ML estimates for possibly hypothetical materials (not simulated directly).

Calculations on C/Zr site exchange in ZrVC2 [R-3m] (charge: 0) with ML-r2SCAN meta-GGA yield an energy required to interchange two atoms on nearby lattice sites of 11.37 eV.

With ML-r2SCAN meta-GGA, we obtain for Cu/Co site exchange in CoCuSn [P6_3mc] (charge: 0) an energy required to interchange two atoms on nearby lattice sites of 0.05 eV.

With ML-r²SCAN+rVV10, we obtain for Al/Te site exchange in Al2Te5 [Cc] (charge: 0) an energy required to interchange two atoms on nearby lattice sites of 2.31 eV.

Calculations on K/Cr site exchange in K2LiCrAs2 [Ibam] (charge: 0) with ML-r²SCAN+rVV10 yield an energy required to interchange two atoms on nearby lattice sites of 2.73 eV.

With ML-r2SCAN meta-GGA, we obtain for Au/Sc site exchange in Sc2Au3P4 [P4/mmm] (charge: 0) an energy required to interchange two atoms on nearby lattice sites of 1.31 eV.

With ML-r2SCAN meta-GGA, we obtain for Ca/Mg site exchange in CaMg2MnS4 [I4/mmm] (charge: 0) an energy required to interchange two atoms on nearby lattice sites of -0.21 eV.

With ML-r2SCAN meta-GGA, we obtain for Sr/Pd site exchange in SrPdIn3 [I4mm] (charge: 0) an energy required to interchange two atoms on nearby lattice sites of 2.60 eV.

With ML-r²SCAN+rVV10, we obtain for O and Se on each other's sites in W2Se3O [P-6m2] (charge: 0) an energy required to interchange two atoms on nearby lattice sites of 0.16 eV.

With ML-r2SCAN meta-GGA, we obtain for Ti/Hf site exchange in HfTi4Al3Si12Se4 [P2_1/m] (charge: 0) an energy required to interchange two atoms on nearby lattice sites of 0.07 eV.

Calculations on Ni/Pd site exchange in Y2Pd2Ni15 [R-3m] (charge: 0) with ML-r2SCAN meta-GGA yield an energy required to interchange two atoms on nearby lattice sites of -0.15 eV.

Calculations on Y/Ge site exchange in Y2GeO5 [Cmcm] (charge: 0) with ML-r2SCAN meta-GGA yield an energy required to interchange two atoms on nearby lattice sites of 1.69 eV.

Calculations on Cu/Mg site exchange in Cu4MgO3 [Immm] (charge: 0) with ML-r2SCAN meta-GGA yield an energy required to interchange two atoms on nearby lattice sites of 1.07 eV.

Calculations on Sc/Te site exchange in Sc3Te2S [P-3m1] (charge: 0) with ML-r²SCAN+rVV10 yield an energy required to interchange two atoms on nearby lattice sites of 5.00 eV.

Calculations on Rh and Sr on each other's sites in Sr2Rh2P [C2/c] (charge: 0) with ML-r²SCAN+rVV10 yield an energy required to interchange two atoms on nearby lattice sites of 3.99 eV.

With ML-r2SCAN meta-GGA, we obtain for Li and Cu on each other's sites in LiCu3S3 [R-3] (charge: 0) an energy required to interchange two atoms on nearby lattice sites of 0.23 eV.

With ML-r2SCAN meta-GGA, we obtain for Cu/Cd site exchange in Ca2CuCd2P3 [P6_3/mmc] (charge: 0) an energy required to interchange two atoms on nearby lattice sites of 0.58 eV.

With ML-r2SCAN meta-GGA, we obtain for Mg/Sn site exchange in Mg2Sn2As3P [C2] (charge: 0) an energy required to interchange two atoms on nearby lattice sites of 1.12 eV.

With ML-r2SCAN meta-GGA, we obtain for C and H on each other's sites in C17H16O4 [P1] (charge: 0) an energy required to interchange two atoms on nearby lattice sites of 0.80 eV.

Calculations on Hf/Cu site exchange in Hf2CuGa3 [P3m1] (charge: 0) with ML-r2SCAN meta-GGA yield an energy required to interchange two atoms on nearby lattice sites of 2.59 eV.

With ML-r²SCAN+rVV10, we obtain for In and Sb on each other's sites in InSb [F-43m] (charge: 0) an energy required to interchange two atoms on nearby lattice sites of 1.83 eV.

Calculations on Na and Ba on each other's sites in Ba2NaZr2Au2F19 [Cm] (charge: 0) with ML-r2SCAN meta-GGA yield an energy required to interchange two atoms on nearby lattice sites of 0.91 eV.

Calculations on O/Tc site exchange in Tc2O7 [Pbca] (charge: 0) with ML-r2SCAN meta-GGA yield an energy required to interchange two atoms on nearby lattice sites of 5.85 eV.

With ML-r2SCAN meta-GGA, we obtain for Al and Ca on each other's sites in Zn2CaAl [Fm-3m] (charge: 0) an energy required to interchange two atoms on nearby lattice sites of 1.47 eV.

Calculations on I/Li site exchange in Li2TeI6 [R-3] (charge: 0) with ML-r²SCAN+rVV10 yield an energy required to interchange two atoms on nearby lattice sites of 2.44 eV.